Values estimated by a neural network for known or invented materials:

We ran ML-r2SCAN+rVV10 with HSE06 band edges on PtSe2 monolayer supported on VTe2 (remark: this method failed a lab check) and found that its electron barrier is 0.81 eV.
We ran ML-r2SCAN+rVV10 with HSE06 band edges on PtTe2 monolayer supported on ZrN(100) (remark: this method failed a lab check) and found that its electron barrier is 0.60 eV.
When MoSSe monolayer (Se side down) supported on ZrSiS is calculated with ML-r2SCAN+rVV10 with HSE06 band edges (remark: this method failed a lab check), the electron barrier is 1.25 eV.
When monolayer Bi2Se3 on Ti2CCl2 is calculated with ML-r2SCAN+rVV10 with HSE06 band edges (remark: this method failed a lab check), the electron barrier is -0.57 eV.
We ran ML-r2SCAN+rVV10 with HSE06 band edges on α-In2Se3 monolayer (tetrahedral In down) supported on Co(10-10) (remark: this method failed a lab check) and found that its electron barrier is 0.20 eV.
When WSi2N4 monolayer supported on Cu(110) is calculated with ML-r2SCAN+rVV10 with HSE06 band edges (remark: this method failed a lab check), the electron barrier is 0.46 eV.
We ran ML-r2SCAN+rVV10 with HSE06 band edges on BiOBr monolayer supported on ZrTe2 (remark: this method failed a lab check) and found that its electron barrier is 0.13 eV.
When SnSe2 monolayer supported on TiTe2 is calculated with ML-r2SCAN+rVV10 with HSE06 band edges (remark: this method failed a lab check), the electron barrier is 0.21 eV.